Estimates for ideal, clean interfaces

## NiAl(111) (Pm-3m) on HfO$_{2}$(101) (P4$_{2}$/nmc)
ML-r2SCAN+rVV10 results
remark: this method failed a lab check: work of separation
work of separation: 1.53 J/m²

## Hf$_{3}$Te$_{2}$(001) (I4/mmm) on PtP$_{2}$(100) (Pa-3)
ML-r2SCAN+rVV10 results
remark: this method failed a lab check: work of separation
work of separation: 0.54 J/m²

## ScGe(010) (Cmcm) on TlI(111) (Cmcm)
ML-r2SCAN+rVV10 results
remark: this method failed a lab check: work of separation
work of separation: 0.58 J/m²

## RuO$_{2}$(101)–Au(001) interface
ML-r2SCAN+rVV10 results
remark: this method has passed no lab check, and failed one on pairs that react
work of separation: 1.24 J/m²

## CaSnO$_{3}$(010) (Pnma) on Ca$_{2}$GeO$_{4}$(010) (Pnma)
ML-r2SCAN+rVV10 results
work of separation: 1.66 J/m²

## Fm-3m Rb2SnCl6(111) on P63mc InN(0001)A
ML-r2SCAN+rVV10 results
work of separation: 0.71 J/m²

## Pd(110) (Fm-3m) on ZrMo$_{2}$(110) (Fd-3m)
ML-r2SCAN+rVV10 results
work of separation: 5.44 J/m²

## Ni$_{3}$Si(100) (Pm-3m) on RuO$_{2}$(100) (P4$_{2}$/mnm)
ML-r2SCAN+rVV10 results
work of separation: 2.96 J/m²

## Hf$_{5}$Te$_{4}$(100) (I4/m) on CuI(110) (F-43m)
ML-r2SCAN+rVV10 results
remark: this method failed a lab check: work of separation
work of separation: 0.54 J/m²

## Sr(0001) (P6$_{3}$/mmc) on ZnS(0001)B (P6$_{3}$mc)
ML-r2SCAN+rVV10 results
remark: this method failed a lab check: work of separation
work of separation: 1.67 J/m²

## Ge(100) (Fd-3m) on HfO$_{2}$(001) (P4$_{2}$/nmc)
ML-r2SCAN+rVV10 results
work of separation: 1.02 J/m²

## FePd(101) (P4/mmm) on Nb$_{3}$B$_{2}$(111) (P4/mbm)
ML-r2SCAN+rVV10 results
work of separation: 4.21 J/m²

## TmMg(100) (Pm-3m) on Re(10-10) (P6$_{3}$/mmc)
ML-r2SCAN+rVV10 results
work of separation: 3.62 J/m²

## Rh$_{2}$P(111) (Fm-3m) on CoPt(001) (P4/mmm)
ML-r2SCAN+rVV10 results
work of separation: 3.04 J/m²

## ZrSi(001) (Cmcm) on Pd$_{2}$Ge(11-21) (P-62m)
ML-r2SCAN+rVV10 results
work of separation: 2.96 J/m²

## W$_{5}$Si$_{3}$(100) (I4/mcm) on W(100) (Im-3m)
ML-r2SCAN+rVV10 results
work of separation: 3.87 J/m²

## P4/mbm Ta3B2(110) on Fm-3m Na2S(110)
ML-r2SCAN+rVV10 results
remark: this method failed a lab check: work of separation
work of separation: 1.46 J/m²

## Co$_{2}$AlSi$_{2}$(11-20) (P-3m1) on HoHg(111) (Pm-3m)
ML-r2SCAN+rVV10 results
work of separation: 2.63 J/m²

## LaZn(110) (Pm-3m) on ThIr$_{5}$(0001) (P6/mmm)
ML-r2SCAN+rVV10 results
work of separation: 4.43 J/m²

## MgPd(111) (Pm-3m) on TiB$_{2}$(10-11) (P6/mmm)
ML-r2SCAN+rVV10 results
work of separation: 2.77 J/m²

## Ca$_{2}$AsI(0001) (R-3m) on KLaO$_{2}$(0001) (R-3m)
ML-r2SCAN+rVV10 results
work of separation: 0.19 J/m²

## Fd-3m ZnAl2O4(111) on I41/amd LuPO4(110)
ML-r2SCAN+rVV10 results
work of separation: 1.53 J/m²

## Ag(110) (Fm-3m) on TaAs$_{2}$(20-1) (C2/m)
ML-r2SCAN+rVV10 results
work of separation: 1.79 J/m²

## Pd$_{2}$Si(10−11)–Nb(110) interface
ML-r2SCAN+rVV10 results
remark: this method has passed no lab check, and failed one on pairs that react
work of separation: 3.46 J/m²

## Pt(111) (Fm-3m) on RbAgO(101) (I4/mmm)
ML-r2SCAN+rVV10 results
remark: this method failed a lab check: work of separation
work of separation: 1.11 J/m²

## Co$_{2}$MnAl(100) (Fm-3m) on ScPd$_{3}$(111) (Pm-3m)
ML-r2SCAN+rVV10 results
work of separation: 3.77 J/m²

## Pd(110) (Fm-3m) on Cu$_{2}$ZnSnSe$_{4}$(100) (I-4)
ML-r2SCAN+rVV10 results
remark: this method failed a lab check: work of separation
work of separation: 2.48 J/m²

## TiAlN$_{2}$(001) (P4/mmm) [rock salt (100)] on MgCu$_{2}$(110) (Fd-3m)
ML-r2SCAN+rVV10 results
work of separation: 2.29 J/m²

## ZrSi(111) (Cmcm) on MoO$_{3}$(100) (Pnma)
ML-r2SCAN+rVV10 results
remark: this method failed a lab check: work of separation
work of separation: 2.12 J/m²

## Fm-3m Ir(110) on R-3 CaSnO3(01-12)
ML-r2SCAN+rVV10 results
remark: this method failed a lab check: work of separation
work of separation: 1.83 J/m²

## MoP(0001) (P-6m2) on GaAs(110) (F-43m)
ML-r2SCAN+rVV10 results
remark: this method failed a lab check: work of separation
work of separation: 3.27 J/m²

## P63mc CdSe(11-20) on P3121 GeO2(10-11)
ML-r2SCAN+rVV10 results
work of separation: 0.72 J/m²